| Compound | Symmetry | Case | Functional | Remark | Result |
|---|---|---|---|---|---|
| Pb (001)/fluorite-type ThO2 (110) interface | - | - | ML-r2SCAN+rVV10 | this method failed a lab check | ideal work of separation 0.56 J/m^2 |
| PtTiHf6 | I4/mmm, no. 139 | - | ML-r2SCAN | - | estimated bandgap energy 0.00 eV |
| palladium(II) oxychloride (Pd2OCl2) | I41/amd, no. 141 | (112) facet, from the bulk band edges | ML-HSE06 | - | VBM depth below vacuum 6.97 eV |
| GaLaSiTeO8 | P-1, no. 2 | temp. 300 K | ML-r2SCAN | - | κ_L (isotopically pure) 5.7 W/(m·K) |
| Pb3Yb | Fmmm, no. 69 | - | ML-HSE06 | - | estimated bandgap energy 0.00 eV |
| TiSb2 (101)/Mg3NF3 (100) | - | - | ML-r2SCAN+rVV10 | this method failed a lab check | ideal work of separation 0.75 J/m^2 |
| Al host with Zr solute at T = 400 K | - | - | ML-r2SCAN | - | intergranular segregation free energy -0.47 eV |
| largely disordered Pb3Ir on amorphous HfSiO4 with 7 O/nm² between them | - | - | ML-r2SCAN | a learned potential made the glass | work of separation with slabs frozen at the interface geometry 1.49 J/m^2 |